| formula | symmetry | system | functional | remark | result |
|---|---|---|---|---|---|
| Zr5Ir2Sb | Imm2 | - | ML-DFT-r2SCAN | - | estimated electronic band gap 0.0 eV |
| layered perovskite Ca₃Ti₂O₇ | - | Cl replacing O (ClO) | ML-DFT-HSE06 | further charges may be stable | (+/0) thermodynamic transition level above the valence band edge 4.1 eV |